The following values are all machine-learning estimates of the named functional's results, rather than calculations or measurements. Some random noise has been added.

Result for an interface holding Ti at an areal density of 6.2 nm^-2 between cadmium(0001) and cobalt monosilicide (110) (remark: this method has passed no lab check, and failed one on pairs that react), ML-predicted r²SCAN+rVV10 level, separation energy per unit area (after relaxation, impurity kept on the side that minimizes the energy): 1.78 J/m².
The best-site segregation energy (interface minus semiconductor interior) obtained with ML-predicted r2SCAN meta-GGA for the Sr<sub>5</sub>Ge<sub>3</sub>/SiGe(100) heterointerface hosting substitutional Se on the Si site (remark: an idealized interface) is -0.9 eV.
System: an interstitial Mo atom at the VIr (relaxed from COD 2310206)/silicon(111) interface (remark: an idealized interface); functional: ML-predicted r2SCAN meta-GGA; segregation energy (energy change on moving the dopant from inside the semiconductor to its most stable interface site): -1.6 eV.
Going by ML-predicted r2SCAN meta-GGA, the dopant segregation energy (best interface site relative to the semiconductor interior, negative if the interface is preferred) for the YGa<sub>2</sub> (relaxed from COD 1523117)/silicon(100) heterointerface hosting one W atom in an interstitial position (remark: an idealized interface) should be -2.0 eV.
Turning to one B atom in an interstitial position added to a vacancy decorated with one P on adjacent substitutional sites in diamond-cubic Ge (Fd-3m) (remark: all defects neutral), the ML-predicted HSE06 hybrid DFT interstitial-to-cluster binding energy amounts to about 5.1 eV.
System: interstitial H next to interstitial Zn in beta-Si3N4 (P63/m); functional: ML-predicted HSE06 hybrid DFT; complex binding energy for neutral pair from neutral constituents (energy cost of separating the pair): 1.7 eV.
In ML-predicted HSE06 hybrid DFT, the E_b for neutral defects (isolated defects minus complex) associated with the F(O)–Mo(Cu) center in cuprite dicopper oxide is 1.7 eV.
For the pair binding energy (energy of the isolated neutral defects minus that of the neutral pair) of the nearest-neighbour configuration of Mg at a site normally held by Te and an extra Na atom on the monolayer in single-layer molybdenum ditelluride, ML-predicted HSE06 hybrid DFT yields 1.4 eV.
The predicted bulk-to-interface segregation energy for a single Zn atom replacing Si at the interface between erbium bismuthide and silicon(111) (remark: an idealized interface), using ML-predicted r2SCAN meta-GGA, is about -1.60 eV.
In ML-predicted HSE06 hybrid DFT, the binding energy Eb for neutral pair from neutral constituents (energy cost of separating the pair) associated with a substitutional P impurity at the O site adjacent to an O interstitial in C-type scandia is 2.3 eV.
Note on the defect formed when a vacant Se site captures an added O atom on top of the layer in single-layer tungsten diselenide: pairing energy (isolated neutral defects minus neutral pair, positive if bound) with ML-predicted HSE06 hybrid DFT is 3.97 eV.
